Properties predicted by machine learning for known or invented materials (not first-principles results).

ML-r²SCAN+rVV10 with HSE06 band edges gives the HfTe2/single-layer ZrS2 contact (remark: this method failed a lab check) a barrier height Φ_Bn of 0.26 eV.

ML-r²SCAN gives BaYAgSe2S (Cmcm, orthorhombic) a static ε_r of 15.2.